formula  symmetry  method  figure of merit ρλ along the optimal transport axis [×10⁻¹⁶ Ω m²]
Sr3Ga2Si3  Cmcm, orthorhombic  ML-r2SCAN  22.9
BaZn11Cu7Pt12Au4  P-1, triclinic  ML-r2SCAN  14.0
Ag2PtAu4  I4/mmm, tetragonal  ML-r2SCAN  12.0
Li2LaY2Ga  P4/mmm, tetragonal  ML-r2SCAN  21.1
CuRh2Se4  P-62m, hexagonal  ML-r2SCAN  20.7
Ni3AgSc2  P-3m1, trigonal  ML-r2SCAN  11.0
ScNb2Si2  P4/mbm, tetragonal  ML-r2SCAN  17.1
Sc6Ga9Co25  Pbam, orthorhombic  ML-r2SCAN  20.7
Ti2MnCr2GaFe7Co  P4mm, tetragonal  ML-r2SCAN  14.3
La2ScPd  P4/mmm, tetragonal  ML-r2SCAN  13.1
La4RuRh  C2/c, monoclinic  ML-r2SCAN  21.0
Ho2Zr3Ti2Mn6Sn5  P-1  ML-r2SCAN  28.9
ZrNbSe4  C2/m  ML-r²SCAN+rVV10  14.3
PaAsSe  P21/m, monoclinic  ML-r2SCAN  48.8
SrTaN2  P21/m, monoclinic  ML-r2SCAN  17.5
RhPtSi2  P21/m, monoclinic  ML-r2SCAN  13.9
LaSc9Al4  I4/mcm, tetragonal  ML-r2SCAN  29.7
CoIr3Rh4  P4/mmm  ML-r2SCAN  5.26
HoZrIn4  Cmcm, orthorhombic  ML-r2SCAN  18.1
ScMg3Ag2  P6/mmm  ML-r2SCAN  11.7
Sb3Ca2Zn4  P31c  ML-r2SCAN  31.6
Ba3In2Si4  C2/m, monoclinic  ML-r2SCAN  54.5
Mg16Zn4Fe3Co5Ru2  P63/mmc, hexagonal  ML-r2SCAN  25.3
Y2Cu2Ge  C2/c  ML-r2SCAN  20.6